Surrogate-model predictions

1. LiGa(100) (Fd3̄m)/IrO₂(110) (P4₂/mnm) interface: estimated r²SCAN+rVV10 work of separation 3.24 J/m²
2. P6/mmm TiB2(0001) on I4/mcm CoSn2(101): estimated r²SCAN+rVV10 work of separation 3.64 J/m²
3. YPt₂(111) (Fd3̄m)/GdGaO₃(110) (Pnma) interface: estimated r²SCAN+rVV10 (remark: this method failed a lab check: work of separation) work of separation 2.77 J/m²
4. I4/mmm Mn3Ga(001) on Cmce CoGe2(111): estimated r²SCAN+rVV10 work of separation 3.31 J/m²
5. YPO₄(100) (I4₁/amd)/SrY₂O₄(100) (Pnma) interface: estimated r²SCAN+rVV10 work of separation 1.02 J/m²
6. Mo₂B(211) (I4/mcm)/Nb(110) (Im3̄m) interface: estimated r²SCAN+rVV10 work of separation 5.35 J/m²
7. PdTe₂(0001) (P3̄m1)/Tl(101̄1) (P6₃/mmc) interface: estimated r²SCAN+rVV10 work of separation 0.87 J/m²
8. Pd₂B(101) (Pnnm)/AlPO₄(101̄0) (P3₁21) interface: estimated r²SCAN+rVV10 (remark: this method failed a lab check: work of separation) work of separation 0.83 J/m²
9. ZrS₃(001) (P2₁/m)/BN(110) (F4̄3m) interface: estimated r²SCAN+rVV10 work of separation 0.41 J/m²
10. Pbam Ti9Se2(010) on P63/mmc Be(0001): estimated r²SCAN+rVV10 work of separation 2.15 J/m²
11. ScGe(010) (Cmcm)/GeTe(111) (Fm3̄m) interface: estimated r²SCAN+rVV10 (remark: this method failed a lab check: work of separation) work of separation 1.1 J/m²
12. Fm-3m YSe(100) on P4/mmm TiAlN2(001) [rock salt (100)]: estimated r²SCAN+rVV10 work of separation 0.94 J/m²
13. TaB₂(101̄2) (P6/mmm)/TiRe(110) (Pm3̄m) interface: estimated r²SCAN+rVV10 work of separation 4.93 J/m²
14. CuAu(101) on top of HfN(110): estimated r²SCAN+rVV10 (remark: this method has passed no lab check, and failed one on pairs that react) work of separation 3.03 J/m²
15. NdTe(100) (Fm3̄m)/CdSe(110) (F4̄3m) interface: estimated r²SCAN+rVV10 (remark: this method failed a lab check: work of separation) work of separation 0.74 J/m²
16. P42/mnm IrO2(110) on Pmn21 Cu3AsS4(110): estimated r²SCAN+rVV10 (remark: this method failed a lab check: work of separation) work of separation 1.17 J/m²
17. MoP(101̄1) (P6̄m2)/Mo₃B₂(110) (P4/mbm) interface: estimated r²SCAN+rVV10 work of separation 5.28 J/m²
18. Fd-3m YRh2(110) on P21/c Pd7Se2(001): estimated r²SCAN+rVV10 work of separation 3.4 J/m²
19. Cmcm LaRh(001) on Fm-3m PtIn2(111): estimated r²SCAN+rVV10 work of separation 1.82 J/m²
20. Hf₅Al₃N(0001) (P6₃/mcm)/Rh(100) (Fm3̄m) interface: estimated r²SCAN+rVV10 work of separation 5.53 J/m²
21. ZrTe(112̄0) (P6̄m2)/LaCd(110) (Pm3̄m) interface: estimated r²SCAN+rVV10 work of separation 1.54 J/m²
22. Ta(110) (Im3̄m)/Cs₂S₃(110) (Cmc2₁) interface: estimated r²SCAN+rVV10 (remark: this method failed a lab check: work of separation) work of separation 1.33 J/m²
23. PdCoO₂(0001) (R3̄m)/Cu(100) (Fm3̄m) interface: estimated r²SCAN+rVV10 work of separation 4.38 J/m²
24. CaTiO₃(100) (Pnma)/ZnSiAs₂(110) (I4̄2d) interface: estimated r²SCAN+rVV10 work of separation 1.43 J/m²
25. Cu(100) (Fm3̄m)/NbP(001) (I4₁md) interface: estimated r²SCAN+rVV10 work of separation 3.72 J/m²
26. Ag(111) (Fm3̄m)/DyH₂(110) (Fm3̄m) interface: estimated r²SCAN+rVV10 work of separation 1.56 J/m²
27. MgIn₂S₄(100) (Fd3̄m)/GaN(112̄0) (P6₃mc) interface: estimated r²SCAN+rVV10 work of separation 0.89 J/m²
28. TiAl₃(112) (I4/mmm)/Nb₅Si₃(101) (I4/mcm) interface: estimated r²SCAN+rVV10 work of separation 3.53 J/m²
29. LaMg₃(110) (Fm3̄m)/NaO(101̄0) (P6̄2m) interface: estimated r²SCAN+rVV10 (remark: this method failed a lab check: work of separation) work of separation 2.2 J/m²
30. Pca21 HfO2(100) on I-42d CuBS2(101): estimated r²SCAN+rVV10 work of separation 0.94 J/m²
31. Cu₂O(110) (Pn3̄m)/WSe₂(0001) (P6₃/mmc) interface: estimated r²SCAN+rVV10 work of separation 0.83 J/m²
32. Co₂AlSi₂(011̄1) (P3̄m1)/NaBr(100) (Fm3̄m) interface: estimated r²SCAN+rVV10 (remark: this method failed a lab check: work of separation) work of separation 0.31 J/m²